the NaI(100) (Fm-3m)/SrMg2As2(0001) (P-3m1) interface was studied in ML-r²SCAN+rVV10 with HSE06 band edges, where its valence band discontinuity ΔEv (positive if higher in NaI) equals -2.3 eV.
Within ML-r²SCAN+rVV10 with HSE06 band edges, Fm-3m Al(111) on P213 ZrOS(110) (remark: this method failed a lab check) is found to have a φBn of 0.7 eV.
BaSeO4 [P2/c] was studied in ML-r²SCANh, where its ε(0) equals 9.
Sb4S3Se3 [Cm] was studied in ML-r²SCAN+D4, where its predicted band-gap energy equals 0.9 eV.
Within ML-r²SCAN with HSE06 band edges, Nb on Al's site in Ba6Y2Al4O15 [C2] (in the growth that favours it most) (remark: further charges may be stable) is found to have a formation energy with the Fermi level at midgap of -0.1 eV.
Within ML-r²SCAN with HSE06 band edges, the point defect Ir_Nb in NbON [P21/c] (remark: further charges may be stable) is found to have an ε(0/-1) − Ev of 1.5 eV.
Within ML-r²SCAN, Ba3Al16Ni21Bi8 [Pmc21] is found to have a formation energy from the elements of -0.5 eV per atom.
Within ML-evGW0, Br2MgGeO4 [I-4] is found to have a predicted band-gap energy of 4.9 eV.
Within ML-HSE06, Cl vacancy in Cs2NaTbCl6 [Fm-3m] (remark: further charges may be stable; 4f levels left out) is found to have an ε(+1/0) − Ev of 5.0 eV.
Within ML-r²SCAN, LaZn2Mg9 [R-3m] is found to have a formation energy from the elements of -0.1 eV per atom.
the Ge(110) (Fd-3m)/Al4C3(0001) (R-3m) interface, lattice match 2 was studied in ML-r²SCAN+rVV10 with HSE06 band edges, where its valence band discontinuity ΔEv (positive if higher in Ge) equals 0.9 eV.
a TiSi(210) (Pnma)/InGaAs2(100) (P-4m2) [zincblende (110)] stack was studied in ML-r²SCAN+rVV10 (remark: this method failed a lab check), where its work of separation equals 1.2 J m⁻².
K5AuCl4 [C2/m] was studied in ML-r²SCAN+rVV10 (remark: without LO-TO splitting), where its highest phonon wavenumber at q = 0 (without LO–TO splitting) equals 187 1/cm.
Mg2ScCr3Se8 [R-3m] was studied in ML-HSE06, where its ion-clamped dielectric constant equals 7.4.
the Sb2S3(100) (Pnma)/Y6WO12(10-11) (R-3) interface, lattice match 2 was studied in ML-r²SCAN+rVV10 with HSE06 band edges, where its valence band discontinuity ΔEv (positive if higher in Sb2S3) equals 2.1 eV.
Within ML-r²SCAN+rVV10 with HSE06 band edges, the HfSiS/1L MoTe2 contact (remark: this method failed a lab check) is found to have a φBn of 1.0 eV.
Within ML-r²SCAN with HSE06's shift, amorphous Ni67Y33 oxynitride with 12% N (remark: a learned potential made the glass; this method failed a lab check) is found to have a predicted Tauc band gap of 3.6 eV.
Within ML-r²SCAN, the (1 0 3) facet of Ag2BeZrS4 [I-4] (from the bulk band edges) is found to have an ionisation energy of 6.3 eV.
The point defect H_i in LiBaAs [P-6m2] (in the growth that favours it most) was studied in ML-r²SCAN+rVV10 with HSE06 band edges (remark: further charges may be stable), where its formation energy with the Fermi level at midgap equals 0.8 eV.
Within ML-r²SCAN, P in Cu at 750 K is found to have a free energy of solute segregation to grain boundaries of -0.8 eV.
Within ML-r²SCAN with HSE06 band edges, the point defect Ge_Si in Ge3Si9N16 [P-6] (in the growth that favours it most) (remark: further charges may be stable) is found to have a formation energy with the Fermi level at midgap of 0.2 eV.
Ra3SrEr2Br2O7 [Imm2] was studied in ML-r²SCAN, where its average electron effective mass equals 0.7 m_e.
Within ML-r²SCAN, the Te–Rh antisite pair in Rh4SbTe3 [P-6m2] (charge: 0) is found to have a defect formation energy E_form of a closely spaced antisite pair of 3.2 eV.
NaLiCO3 [P-62m] was studied in ML-r²SCAN, where its mh equals 4 m_e.